Machine-learning estimates for possibly hypothetical materials.

[ML-r2SCAN] Ca3Au4In4 (space group Amm2): reflectance at 633 nm = 62.9 %
[ML-r2SCAN] cubic GeMo3N (space group Pm-3m): reflectance at 633 nm = 65.7 %
[ML-r2SCAN] Y3RhGa3Au2 (space group P-62m): reflectance at 633 nm = 51.4 %
[ML-r2SCAN+rVV10] monoclinic GeIrO4 (space group C2/m): reflectance at 633 nm = 15.0 %
[ML-r2SCAN] tetragonal AlSc2Ti3 (space group P4/mmm): reflectance at 633 nm = 56.2 %
[ML-r2SCAN] tetragonal CoNi4Rh (space group P4/mmm): reflectance at 633 nm = 70.6 %
[ML-r2SCAN+rVV10] cubic PdSn2 (space group Fm-3m): reflectance at 633 nm = 64.0 %
[ML-r2SCAN] orthorhombic AuNb5 (space group Cmmm): reflectance at 633 nm = 66.4 %